orthorhombic BeInGaO₄ (beryllium indium gallium oxide) (Pnma, no. 62) | ML-r2SCAN meta-GGA | bulk modulus: 193 GPa
cubic Sc₄Ta₉Cr₉P₄N₂ (Fd3̄m, no. 227), V(P) migration, path: the easiest | ML-r2SCAN on a learned potential's paths | migration energy barrier: 2.8 eV
HoO(NO3) (Aem2) | ML-r2SCAN+U and HSE06 | static k value: 8
melt-quenched amorphous (ZrO₂)₀.₃₇₄(SnO₂)₀.₂₈₉(TiO₂)₀.₂₆₇(Ga₂O₃)₀.₀₇ | ML-r2SCAN with HSE06's shift (remark: a learned potential made the glass; this method failed a lab check) | predicted Tauc gap: 4.1 eV
cubic Rh-Al compound RhAl (211) (Pm3̄m, no. 221) | ML-r2SCAN meta-GGA | surface energy per unit area: 2.3 J m-2
tetragonal ZnGeP₂ (110) (I4̄2d, no. 122) | an ML model of the study of adsorption in HSE06 (starting from r2SCAN's structures) | E_ad of H using HSE06: -0.3 eV
trigonal PbGaF₅ (lead gallium fluoride) (P3₁, no. 144) | ML-r2SCAN meta-GGA | electron effective mass m*: 0.9 m₀
Ba(110) on B-type pentoxide-type Ta₂O₅(111) | ML-r2SCAN+rVV10 with HSE06 band edges | n-type Schottky barrier: 0.4 eV